Rough figures, taken from calculations and perturbed at random

Q: What does approximate r2SCAN give for Ga on interstitial sites in the +3 charge state in 4H-SiC?
A: The activation energy for migration (within the (0 0 1) plane) is 1.81 eV.